A fitted model's guesses for real and hypothetical materials

According to ML-DFT (r2SCAN), TiAg2Al5 in #123 has a bulk elastic modulus of 109 GPa.
According to ML-DFT (PBEsol), As2PdRhSe2 in #198 has a bulk elastic modulus of 127 GPa.
According to ML-DFT (r2SCAN), Ca2CrPd3As4 in #115 has a bulk elastic modulus of 92 GPa.
At the ML-DFT (r2SCAN) level, Zn4Cd8Sn9 in #71 shows a bulk elastic modulus of 51.7 GPa.
According to ML-DFT (r2SCAN), V2ReNi6H9 in #162 has a bulk elastic modulus of 197 GPa.
At the ML-r²SCAN+U level, Hf10Cr4Pt6O35 in #160 shows a bulk elastic modulus of 211 GPa.
At the ML-DFT (r2SCAN) level, La3Sc6SbO17 in #160 shows a bulk elastic modulus of 157 GPa.
At the ML-DFT (r2SCAN) level, Ga7NiPt2 in #123 shows a bulk elastic modulus of 118 GPa.
According to ML-DFT (r2SCAN), BaCu2Ir2Pd in P4/mmm has a bulk elastic modulus of 126 GPa.
According to ML-DFT (r2SCAN), Cd16MnSi15N32 in P1 has a bulk elastic modulus of 187 GPa.
According to ML-DFT (r2SCAN), Cu2IrS4 in #74 has a bulk elastic modulus of 104 GPa.
At the ML-r²SCAN+rVV10 level, Al4SiO8 in C2/m shows a bulk elastic modulus of 205 GPa.
At the ML-DFT (r2SCAN) level, ThCo3Ni2 in #191 shows a bulk elastic modulus of 160 GPa.
At the ML-r²SCAN+rVV10 level, Pt2GeBi in #20 shows a bulk elastic modulus of 134 GPa.
According to ML-r²SCAN+rVV10, La3AlSi in #221 has a bulk elastic modulus of 49.5 GPa.
At the ML-r²SCAN+rVV10 level, Ba6TeSe2O3 in I-42d shows a bulk elastic modulus of 45.0 GPa.